# ML estimates for materials that may not exist (not simulated directly)

Compound	Space group	Method	B$_{0}$ [GPa]
cubic HfCo$_{2}$	Fd$\bar{3}$m	ML-GGA-PBEsol	213
Sc3Ni6Sn5	Immm	ML-r²SCAN	120
orthorhombic Hf(O$_{2}$)(SO$_{4}$)	Pnma	ML-r²SCAN	79
La2Ga3Ge	Pmm2	ML-r²SCAN	76
TaCoRuPt	Pmmm	ML-r²SCAN	262
OsSn	P213	ML-r²SCAN	180
hexagonal RbSbC$_{4}$	P6/mmm	ML-r²SCAN	65
monoclinic AuNiPd$_{3}$Se$_{4}$	P2$_{1}$	ML-r²SCAN	97